Properties predicted by machine learning for real and hypothetical materials (not simulated directly):

- a-W–Ta–Si (56 at.% W, 27 at.% Ta and 17 at.% Si): ML-r2SCAN meta-GGA (remark: a learned potential made the glass) formation energy per atom 0.1 eV atom⁻¹
- melt-quenched amorphous P–C (17 at.% P and 83 at.% C, 3.146 g/cm3): ML-r2SCAN+rVV10 (remark: a learned potential made the glass) formation energy per atom 0.6 eV atom⁻¹